Rough figures, taken from calculations and perturbed at random

{"formula": "baddeleyite-type HfO2", "case": "V_Hf-H_i complex", "xc": "approximate HSE06", "remark": "the host may rearrange around v_Hf–H_i(-5); v_Hf–H_i(-5) may not be converged; v_Hf(-4) may not be converged", "pair binding energy for a Fermi level at the conduction band's bottom [eV]": -0.01}